| formula | symmetry | functional | high-frequency dielectric constant |
|---|---|---|---|
| monoclinic RbKNaTlF6 | P21 | ML-hybrid DFT (HSE06) | 2.07 |